{"formula": "BiErTe3", "sg": "R3m, no. 160", "xc": "ML-r²SCAN+rVV10", "me* [mₑ]": 0.60}
{"formula": "VCrMn4Fe6B6", "sg": "Pmm2", "xc": "ML-DFT-r2SCAN", "bulk modulus [GPa]": 217}